Formula	Symmetry	Functional	Predicted E<sub>g</sub> [eV]
Y<sub>5</sub>NaSe<sub>8</sub>	F-43m, #216	ML-hybrid DFT (HSE06)	2.91
Sr<sub>5</sub>SiIr<sub>4</sub>O<sub>18</sub>	Pc, #7	ML-hybrid DFT (HSE06)	1.36
SnMg<sub>2</sub>O<sub>6</sub>	P4/mmm, #123	ML-hybrid DFT (HSE06)	3.53
NaReSiO6	P4/mmm	ML-hybrid DFT (HSE06)	2.82
Zn<sub>3</sub>InNS<sub>3</sub>	R3m, #160	ML-DD-RSH-CAM with spin-orbit coupling	2.40
PbHgSe<sub>2</sub>	P3m1, #156	ML-DD-r2SCANH with spin-orbit coupling	0.72
C<sub>14</sub>H<sub>15</sub>Cl<sub>2</sub>N<sub>3</sub>Zn	P-1, #2	ML-hybrid DFT (HSE06)	3.80
C13H13BrN2O5	P21	ML-hybrid DFT (HSE06)	3.65
Mn<sub>6</sub>FeSn<sub>4</sub>Bi<sub>4</sub>As	P3m1, #156	ML-hybrid DFT (HSE06)	0.00
Sr<sub>2</sub>La<sub>3</sub>Co<sub>2</sub>BiO<sub>11</sub>	Ibca, #73	ML-hybrid DFT (HSE06)	2.00
BiGeTaO<sub>6</sub>	P312, #149	ML-G0W0 with spin-orbit coupling	3.50
LiEu<sub>4</sub>Ti<sub>3</sub>O<sub>12</sub>	P-1, #2	ML-hybrid DFT (HSE06)	0.04
PTeO	P2<sub>1</sub>/c, #14	ML-HSE06+D3	1.28
Mg<sub>2</sub>Tl<sub>3</sub>Cd<sub>4</sub>P<sub>3</sub>Se<sub>8</sub>S<sub>10</sub>	P-1, #2	an ML model of an optimally tuned hybrid with spin-orbit coupling	2.80
C10H8ClN3O2Zn	P-1	ML-hybrid DFT (HSE06)	3.97
BePbN2	R32	ML-hybrid DFT (HSE06)	1.12